Estimates, from a fitted model

For each compound: ML-estimated volume per atom V₀ [Å³]; ML-estimated shear modulus [GPa]; ML-estimated compression modulus [GPa]
TlNa₂Se₂ = 26.8 11.7 22.8
K₄Na₂WO₆ = 17.35 17.7 40.0
Cs4C8CoBr3WN8 = 23.0 8.6 16.4
CsLuSiO₄ = 15.73 40.5 79
Cu₃H₁₂Cl₆Br₂N₃ (P2₁/c) = 13.81 8.8 18.8
HfBYb = 19.19 43.8 84
NaNiB2H9.94F0.06N2 = 8.98 12.4 20.8
Ca₀.₉₃Y₀.₀₇F₂.₁₂ = 13.36 40.7 83